RbNa6Ta2CuO9 in P-1
functional: ML-r2SCAN with spin–orbit coupling
valence spin splitting: 0.00 meV

orthorhombic calcium platinum sulfide (CaPt$_{2}$S$_{6}$) in Cmc2$_{1}$, orthorhombic
functional: ML-r2SCAN with spin–orbit coupling
valence spin splitting: 9.02 meV

orthorhombic ScGd$_{6}$BaAsO$_{10}$ in Pmc2$_{1}$, orthorhombic
functional: ML-r2SCAN with spin–orbit coupling
valence spin splitting: 0.00 meV

tetragonal rubidium gold nitride (RbAuN$_{2}$) in P4/mmm, tetragonal
functional: ML-r2SCAN with spin–orbit coupling
valence spin splitting: 0.00 meV

monoclinic C$_{9}$H$_{12}$W$_{2}$Be$_{5}$ in P2$_{1}$, monoclinic
functional: ML-r2SCAN with spin–orbit coupling
valence spin splitting: 9.39 meV

triclinic YLuCs$_{2}$Si$_{2}$S$_{8}$ in P1, triclinic
functional: ML-r2SCAN with spin–orbit coupling
valence spin splitting: 1.65 meV

tetragonal NaKSeO$_{4}$ in I$\bar{4}$, tetragonal
functional: ML-r2SCAN with spin–orbit coupling
valence spin splitting: 0.00 meV

monoclinic AlMnClBr$_{3}$ in Pc, monoclinic
functional: ML-r2SCAN with spin–orbit coupling
valence spin splitting: 1.11 meV

monoclinic ordered K$_{1.5}$Rb$_{0.5}$CdSn in Pm, monoclinic
functional: ML-r2SCAN with spin–orbit coupling
valence spin splitting: 0.63 meV

tetragonal Li$_{6}$AsI$_{2}$Cl in I4/m, tetragonal
functional: ML-r2SCAN with spin–orbit coupling
valence spin splitting: 0.00 meV

tetragonal Nb$_{3}$BaO$_{7}$N in P$\bar{4}$m2, tetragonal
functional: ML-r2SCAN with spin–orbit coupling
valence spin splitting: 0.04 meV

monoclinic sodium scandium thorium telluride (Na$_{2}$Sc$_{2}$ThTe$_{6}$) in C2/m, monoclinic
functional: ML-r2SCAN with spin–orbit coupling
valence spin splitting: 0.00 meV

orthorhombic cerium mercury oxide (CeHg$_{2}$O$_{3}$) in Imm2, orthorhombic
functional: ML-r2SCAN with spin–orbit coupling
valence spin splitting: 13.57 meV

monoclinic cesium magnesium nickel hydride (Cs$_{2}$Mg$_{9}$Ni$_{3}$H$_{20}$) in P2$_{1}$/c, monoclinic
functional: ML-r2SCAN with spin–orbit coupling
valence spin splitting: 0.00 meV

orthorhombic Mg$_{2}$CaSi$_{2}$O$_{7}$ in Imm2, orthorhombic
functional: ML-r2SCAN with spin–orbit coupling
valence spin splitting: 0.02 meV

triclinic SnSc$_{2}$Ca$_{3}$Se$_{2}$O$_{14}$ in P$\bar{1}$, triclinic
functional: ML-r2SCAN with spin–orbit coupling
valence spin splitting: 0.00 meV